Calculated results with some random noise added

zinc-blende GaP, first-neighbour pair formed by the V_P defect and O at a site normally held by P | approximate HSE06 (remark: O_P–v_P(-1) can rearrange into a lower defect; the host may rearrange around O_P–v_P(-1); O_P–v_P(-2) can rearrange into a lower defect; O_P–v_P can rearrange into a lower defect) | charge transition level (-1/-2) below the conduction band minimum 0.6 eV
2H-AlN, Ti on the Al sublattice as a nearest neighbour of a single Sc atom replacing Al | approximate HSE06 | neutral-state association energy -0.22 eV
bixbyite Y2O3, substitutional Al on the Y site as a nearest neighbour of N substituting for O | approximate HSE06 | ε(+4/+3) referenced to the valence band edge 1.52 eV
SiO2 (P3221), Au interstitial with charge +1, α-quartz | approximate r2SCAN | kinetic barrier to long-range diffusion (along [0 0 1]) 0.11 eV
wurtzite GaN, O on N's site next to a vacancy of N | approximate HSE06 | Fermi-level-dependent binding energy at the conduction band's bottom 0.86 eV
InGaZnO4 (P2/m), complex of a N_O substitution and substitutional N on the O sublattice, an ordered alloy | approximate HSE06 (remark: N_O–N_O(+4) can rearrange into a lower defect; N_O–N_O(+4) may not be converged; N_O–N_O(+3) may not be converged) | transition level above valence band (+4/+3) 1.84 eV
bulk 2H-MoS2, first-neighbour pair formed by one P atom in place of a host S atom and Ti substituting for Mo | approximate HSE06 | binding energy for all-neutral constituents 0.06 eV
hexagonal La2O3, Ti substituting La and migrating via a La vacancy, q = -2 | approximate HSE06 | long-range migration barrier (within the (0 0 1) plane) 1.66 eV
theta-Al2O3, N substituting for O and Ga on the Al sublattice side by side | approximate HSE06 | binding energy of the -1 complex -0.02 eV
polar orthorhombic HfO2 (Pca21), single F atom replacing O in the first coordination shell of La substituting for Hf | approximate HSE06 | neutral complex dissociation energy 5.61 eV
HfZrO4 (Pc), vacancy of O next to interstitial H, an ordered alloy | approximate HSE06 | pair binding energy for a Fermi level at the conduction band's bottom 0.45 eV
beta-Ga2O3 (C2/m), Ge_Ga-V_Ga pair | approximate HSE06 (remark: the host may rearrange around Ge_Ga–v_Ga(+1)) | distance of the +1/0 level below the conduction band 3.42 eV
tetragonal SrTiO3, La in place of one Sr atom next to a Nb_Ti substitution | approximate HSE06 (remark: sensitive to the host's soft mode; the perfect host can distort, which the reference lacks) | E_B (neutral) -0.1 eV
2H-WSe2, nearest-neighbor pair of oxygen substituting for selenium and an oxygen atom occupying a selenium site | approximate HSE06 | binding energy associated with O_Se(0) + O_Se(0) → O_Se–O_Se(0) 0.33 eV
β-Si3N4 (P63/m), complex of a carbon atom occupying a silicon site and a carbon atom occupying a silicon site | approximate HSE06 | binding energy of the complex formed via C_Si(0) + C_Si(0) → C_Si–C_Si(0) -0.49 eV
ZB GaAs, Ga in place of one As atom paired with Te at an As site | approximate HSE06 | (+1/0) level measured from the valence band maximum -0.06 eV
TiO2 (P42/mnm), In migration by the vacancy mechanism, rutile, on Ti's site, paired with a vacancy of Ti, charge -5 | approximate r2SCAN (remark: The guest and the vacancy have formal charges of one sign, so they may repel, and be kept together only by the definition) | activation energy for migration (in all three dimensions) 2.22 eV
zinc-blende SiGe, H atom at an interstitial site paired with an O_i interstitial, an ordered alloy | approximate HSE06 | binding energy (positive if they attract) (H_i(+1) + O_i(0) → H_i–O_i(+1)) 0.64 eV
monoclinic ZrO2 (P21/c), complex of an Al atom occupying a Zr site and C in place of one O atom | approximate HSE06 | charge transition level (+2/+1) below the conduction band minimum 2.02 eV
4H-SiC, Sc_Si-V_C pair | approximate HSE06 | ε(-1/-2) referenced to the valence band edge 2.44 eV
rutile GeO2, Ga on Ge's site next to Ga on Ge's site | approximate HSE06 | 0/-1 ionization level above the VBM 0.33 eV
germanium, Zn interstitial, q = +2 | approximate r2SCAN | diffusion barrier (in all three dimensions) 0.17 eV
zinc-blende BAs, nearest-neighbor pair of a V_B vacancy and substitutional C on the As sublattice | approximate HSE06 | transition level above valence band (0/-1) 0.81 eV
Au (Fm-3m), B interstitial, fcc | approximate r2SCAN | migration energy (in all three dimensions) 0.39 eV
B1 MgO, Ga_Mg-Na_Mg pair | approximate HSE06 | binding energy (positive if they attract) (between neutral defects) 5.77 eV
zinc-blende InP (F-43m), Be atom occupying an In site next to a Zn_In substitution | approximate HSE06 (remark: the host may rearrange around Be_In–Zn_In(0)) | transition level below conduction band (0/-2) 0.69 eV